- La3MnPd2Sn3 (space group P-62m): ML-DFT-r2SCAN estimated Eg^SOC 0.00 eV
- C16H14La4SeS (space group P-1): ML-DFT-HSE06 estimated Eg^SOC 3.16 eV